{"formula": "Cs8As2Se", "sg": "Immm", "xc": "ML-HSE06", "predicted band gap [eV]": 0.96}
{"formula": "V2MnPd8", "sg": "C2/m, monoclinic", "case": "(13-2) surface plane", "xc": "ML-PBEsol", "vacuum work function [eV]": 4.81}
{"formula": "VSi2 on BP(001)", "xc": "ML-r2SCAN", "γ_int [J m⁻²]": 1.95}
{"formula": "NbO(VO4)", "sg": "P2_12_12_1, orthorhombic", "case": "(011) surface plane", "xc": "ML-r2SCAN", "surface energy [J m⁻²]": 0.72}
{"formula": "zinc orthoborate (Zn3(BO3)2)", "sg": "C2/c, monoclinic", "xc": "ML-r²SCAN+U and HSE06", "εs": 6.7}
{"formula": "magnesium fluoride (100)/tungsten disulfide (0001)", "xc": "ML-r²SCAN+rVV10", "remark": "this method failed a lab check", "work of separation [J m⁻²]": 0.21}
{"formula": "BaSrSe2O6", "sg": "P21/c", "xc": "ML-r2SCAN", "high-frequency dielectric constant": 3.07}
{"formula": "monolayer MoSi2N4 on Pt3Sn(111)", "xc": "ML-r²SCAN+rVV10 with HSE06 band edges", "remark": "this method failed a lab check", "Schottky barrier Φn [eV]": 0.95}